Approximate values from a learned model for materials that may not exist (not first-principles results).

MgIn₄AgTe₈ (space group R3m, rhombohedral) was studied in ML-r²SCAN+rVV10, where its bulk/shear modulus ratio equals 4.95.
Ca₂SrPd₂Ga₂ (space group Pmm2, orthorhombic) was studied in ML-DFT (r2SCAN), where its bulk/shear modulus ratio equals 2.72.
Within ML-DFT (r2SCAN), Fe6RhF2 (space group P-62m) is found to have a bulk/shear modulus ratio of 3.70.
Within ML-DFT (r2SCAN), Ba₂La₂O₅ (space group Pbam, orthorhombic) is found to have a bulk/shear modulus ratio of 2.68.